Estimates for ideal, clean interfaces

compound & theory & remark & work of separation [J/m^2] \\
\hline
cubic YMg(100) grown on orthorhombic Cr₃C₂(001) & ML-predicted r2SCAN+rVV10 & - & 3.06 \\
hexagonal HfB₂(11-20) grown on fcc Au(100) & ML-predicted r2SCAN+rVV10 & - & 3.29 \\
cubic Si(111) grown on orthorhombic Ba₂ZnAs₂(110) & ML-predicted r2SCAN+rVV10 & - & 1.24 \\
rhombohedral PdCoO₂(0001) grown on β-W(111) & ML-predicted r2SCAN+rVV10 & - & 6.04 \\
film of Bi(0001) on pseudobrookite-type Ta₃N₅(011) & ML-predicted r2SCAN+rVV10 & this method failed its lab check & 0.64 \\
Pnma TiB(001) on Pm-3m CuAu3(110) & ML-predicted r2SCAN+rVV10 & - & 3.58 \\
film of Ag(001) on MnP-type PdSi(111) & ML-predicted r2SCAN+rVV10 & this method has passed no lab check, and failed one on pairs that react & 2.05 \\
orthorhombic Pb₃O₄(100) grown on cubic CuBr(110) & ML-predicted r2SCAN+rVV10 & - & 0.43 \\
cubic CoGa(110) grown on hexagonal MnBi(10-10) & ML-predicted r2SCAN+rVV10 & - & 1.67 \\
hexagonal VB₂(10-12) grown on hexagonal InN(11-20) & ML-predicted r2SCAN+rVV10 & this method failed a lab check: work of separation & 3.37 \\
monoclinic Ni₃Sn₄(20-1) grown on cubic NiAl(110) & ML-predicted r2SCAN+rVV10 & - & 2.61 \\
F-43m InSb(111)A on P63/mmc SrAgP(0001) & ML-predicted r2SCAN+rVV10 & - & 1.16 \\
hexagonal C(0001) grown on D022 NbGa₃(001) & ML-predicted r2SCAN+rVV10 & - & 0.31 \\
rhombohedral TlErS₂(0001) grown on hexagonal YCuO₂(10-10) & ML-predicted r2SCAN+rVV10 & - & 0.31 \\
P4/mmm BaNb4O6(001) on Pnma SrNbO3(010) & ML-predicted r2SCAN+rVV10 & - & 2.77 \\
cubic ScPt(110) grown on rhombohedral RbNdO₂(0001) & ML-predicted r2SCAN+rVV10 & this method failed a lab check: work of separation & 0.42 \\